Surrogate-model predictions

{"formula": "Ce(111)/NbB(111)", "xc": "ML-estimated r2SCAN+rVV10", "remark": "this method has passed no lab check, and failed one on pairs that react", "ideal work of separation [J m⁻²]": 3.44}
{"formula": "tetragonal TaMoN(001)/cubic Laves phase NdMg₂(100) interface", "xc": "ML-estimated r2SCAN+rVV10", "ideal work of separation [J m⁻²]": 1.88}
{"formula": "P42/mnm IrO2(101) on P63/mmc Os(0001)", "xc": "ML-estimated r2SCAN+rVV10", "ideal work of separation [J m⁻²]": 3.36}
{"formula": "bct In(001)/cubic Ar(100) interface", "xc": "ML-estimated r2SCAN+rVV10", "remark": "this method failed a lab check: work of separation", "ideal work of separation [J m⁻²]": 0.13}
{"formula": "orthorhombic NiGe(011)/trigonal SrMg₂As₂(101̄1) interface", "xc": "ML-estimated r2SCAN+rVV10", "remark": "this method failed a lab check: work of separation", "ideal work of separation [J m⁻²]": 1.1}
{"formula": "orthorhombic FeSe₂(010)/monoclinic HfZrO₄(001) [ferroelectric hafnia (100)] interface", "xc": "ML-estimated r2SCAN+rVV10", "ideal work of separation [J m⁻²]": 0.77}
{"formula": "Im-3m Na(111) on P-3m1 CaO2H2(0001)", "xc": "ML-estimated r2SCAN+rVV10", "remark": "this method failed a lab check: work of separation", "ideal work of separation [J m⁻²]": 0.45}
{"formula": "tetragonal Ti₅Si₄(101)/cubic Tl₂PtCl₆(100) interface", "xc": "ML-estimated r2SCAN+rVV10", "remark": "this method failed a lab check: work of separation", "ideal work of separation [J m⁻²]": 1.22}
{"formula": "rhombohedral InSe(0001)/rhombohedral RbHoO₂(0001) interface", "xc": "ML-estimated r2SCAN+rVV10", "ideal work of separation [J m⁻²]": 0.26}
{"formula": "zircon-type HfSiO₄(100)/cubic NaBr(110) interface", "xc": "ML-estimated r2SCAN+rVV10", "ideal work of separation [J m⁻²]": 0.93}
{"formula": "3C-Ag(110)/orthorhombic Sr₂SnS₄(010) interface", "xc": "ML-estimated r2SCAN+rVV10", "remark": "this method failed a lab check: work of separation", "ideal work of separation [J m⁻²]": 0.76}
{"formula": "trigonal SiTe₂(0001)/monoclinic SrGeO₃(101̄) interface", "xc": "ML-estimated r2SCAN+rVV10", "remark": "this method failed a lab check: work of separation", "ideal work of separation [J m⁻²]": 0.24}
{"formula": "fcc Cu(100)/cubic YPt₃(110) interface", "xc": "ML-estimated r2SCAN+rVV10", "ideal work of separation [J m⁻²]": 3.71}
{"formula": "CaF2-type NiSi₂(111)/cubic SrHg(111) interface", "xc": "ML-estimated r2SCAN+rVV10", "ideal work of separation [J m⁻²]": 1.66}
{"formula": "orthorhombic perovskite NaMgF₃(001)/orthorhombic CaSnO₃(001) interface", "xc": "ML-estimated r2SCAN+rVV10", "ideal work of separation [J m⁻²]": 2.19}
{"formula": "hexagonal WN(0001)/cubic ScSb(100) interface", "xc": "ML-estimated r2SCAN+rVV10", "ideal work of separation [J m⁻²]": 3.04}